Estimated by a model fitted to DFT

With surrogate r2SCAN+rVV10, we obtain for YInO3 (10-10) [P6_3cm] covered by Cu (100) [Fm-3m] (remark: this method failed a lab check: work of separation) a work of separation of 1.4 J/m².
With surrogate r2SCAN+rVV10, we obtain for Pbcn FeAl3Si2(001) on Pbcn Rh2S3(100) (remark: this method failed a lab check: work of separation) a work of separation of 2.9 J/m².